Surrogate-model predictions

Zr$_{2}$InN(0001) [P6$_{3}$/mmc]/Bi$_{2}$TeO$_{5}$(100) [Aem2] stack by ML-predicted r²SCAN+rVV10 (remark: this method failed a lab check: work of separation) → work of separation 4.16 J/m²
Ir$_{2}$Si(001) [Pnma]/BaTiO$_{3}$(100) [P4mm] stack by ML-predicted r²SCAN+rVV10 (remark: this method failed a lab check: work of separation) → work of separation 1.58 J/m²